Task: estimate the ML-HSE06+SOC result for the interface of Si1−xGex (x = 0.625) with Si0.125Ge0.75Sn0.125 on a (001) Si0.5Ge0.5 substrate (remark: this method failed a lab check).
Answer: CBM of Si0.125Ge0.75Sn0.125 relative to Si0.375Ge0.625 0.02 eV

Q: What does ML-r²SCAN+rVV10 give for BeScTe2 [Pmn21, orthorhombic]?
A: The estimated band gap is 0.00 eV.

Task: estimate the ML-r²SCAN+rVV10 result for LaSn2TePd3 [Cmmm, orthorhombic].
Answer: formation energy -0.75 eV atom⁻¹

Q: What does ML-r²SCAN+rVV10 give for a-Si0.74Al0.17Zr0.09O1.12N0.53 (remark: a learned potential made the glass)?
A: The energy of formation from the elements is -2.37 eV atom⁻¹.

Task: estimate the ML-r²SCAN+rVV10 result for amorphous Si23Ge26Sb15Se36 (remark: a learned potential made the glass).
Answer: energy of formation from the elements -0.08 eV atom⁻¹

Q: What does ML-r²SCAN with HSE06 band edges give for a F-on-S substitution (F_{S}) in IrPS [P213, cubic] (optimal growth conditions for forming the defect) (remark: further charges may be stable)?
A: The formation energy with the Fermi level at midgap is 1.89 eV.

Task: estimate the ML-r2SCAN result for Sr6TbTa3O15 [I-4].
Answer: high-frequency relative permittivity 3.91

Task: estimate the ML-r2SCAN result for ZrPt3 on 6H-SiC(000-1).
Answer: specific interface energy γ_i 1.21 J/m^2

Q: What does an ML model of a dielectric-dependent hybrid+SOC give for Sr0.5Pb0.5HfO3/Ba0.5Pb0.5TiO3 on NaNbO3(001) (remark: this method failed a lab check)?
A: The VBM of Sr0.5Pb0.5HfO3 relative to Ba0.5Pb0.5TiO3 is -0.07 eV.

Task: estimate the ML-r²SCAN+rVV10 result for a-WO3-SiO2-ZrO2 (43 mol% SiO2 and 12 mol% ZrO2, balance WO3) (remark: a learned potential made the glass).
Answer: density ρ 4.18 g/cm^3

Q: What does ML-r²SCAN+rVV10 give for Au4Pt3Sn5Y6 [Fm-3m, cubic]?
A: The rigidity modulus is 46.6 GPa.

Q: What does ML-r²SCAN+rVV10 with HSE06 band edges give for Hf-terminated SrHfO3(101) covered by Sb(0001)?
A: The barrier height Φ_Bn is 3.44 eV.

Task: estimate the ML-r²SCAN with HSE06's shift result for a-HfO2-SiO2-Al2O3 (42.8 mol% SiO2 and 7 mol% Al2O3, balance HfO2) (remark: a learned potential made the glass; this method failed a lab check).
Answer: estimated optical band gap (Tauc) 5.94 eV

Q: What does ML-r²SCAN+rVV10 give for Cd(HSO4)2 [P21212]?
A: The rigidity modulus is 18.1 GPa.

Q: What does ML-r²SCAN+rVV10 give for Zn2MgTe3 [Cc, monoclinic] (at a temperature of 300 K)?
A: The monoisotopic lattice thermal conductivity is 11.9 W m-1 K-1.

Task: estimate the ML-RPBE result for an YScGe2Ru4C2(1 1 1) slab [P4/mmm, tetragonal].
Answer: DFT-RPBE adsorption energy E_ads of N -0.61 eV

Q: What does ML-r2SCAN give for MnCu5TeAu [Pnma, orthorhombic]?
A: The bulk modulus B is 110 GPa.

Task: estimate the ML-r2SCAN result for the (110) surface of CsRh3O6 [P41].
Answer: work function φ 4.11 eV

Q: What does an ML model of a dielectric-dependent hybrid+SOC give for the interface of PbZrxTi1−xO3 (x = 0.25) with CaxPb1−xSnO3 (x = 0.5) on a (001) LaScO3 substrate (remark: this method failed a lab check)?
A: The VBM of PbZr0.25Ti0.75O3 relative to Ca0.5Pb0.5SnO3 is 0.30 eV.

Q: What does ML-r²SCAN with HSE06 band edges give for a ZrRuSi/In2AsP(001) Schottky junction (remark: this method failed a lab check)?
A: The barrier height Φ_Bn is -0.05 eV.

Q: What does ML-r²SCAN with hybrid band edges give for the interface between amorphous Hf0.9Ta0.1O1.49N0.37 and InP (remark: a learned potential made the glass; this method failed a lab check)?
A: The conduction band offset (Hf0.9Ta0.1O1.49N0.37 minus InP) is 2.07 eV.

Task: estimate the ML model of a learned potential result for amorphous Si28Se13S59.
Answer: density ρ 1.92 g/cm^3

Q: What does ML-r²SCAN+rVV10 give for a-HfO2-Ta2O5-GeO2-SiO2 (25.7 mol% GeO2, 17 mol% Ta2O5 and 14 mol% SiO2, balance HfO2) (remark: a learned potential made the glass)?
A: The Young's modulus is 92 GPa.

Task: estimate the ML-r2SCAN result for InTiBrO7 [P1, triclinic].
Answer: high-frequency relative permittivity 4.05